Surrogate-model predictions

Crystal & Symmetry & Case & Method & Result \\
\hline
wurtzite GaN & - & aluminum–lutetium complex (Al$_{Ga}$–Lu$_{Ga}$) & estimated DFT-HSE06 & binding energy (positive if they attract) (Al_Ga(0) + Lu_Ga(0) → Al_Ga–Lu_Ga(0)) 0.02 eV \\
hexagonal Al1 N1 & P6$_{3}$mc, No. 186 & cobalt interstitial migration, wurtzite, 2+ charge state & surrogate DFT-r2SCAN & migration barrier 1.62 eV \\
monoclinic Ga$_{2}$O$_{3}$ & - & lutetium–sulfur complex (Lu$_{Ga}$–S$_{O}$) & ML-estimated DFT-HSE06 & binding energy (positive if they attract) (Fermi level at mid-gap) -0.38 eV \\
cubic As1 Ga1 & F-43m, No. 216 & zirconium interstitial migration, zinc-blende, 4+ charge state & ML-predicted DFT-HSE06 & migration barrier 2.15 eV \\